Estimates for ideal, clean interfaces

compound  functional  remark  work of separation [J/m²]
Pt3Sn(111) in contact with BaO(110)  ML-predicted r2SCAN+rVV10  this method failed a lab check: a work of adhesion's change between two substrates  1.2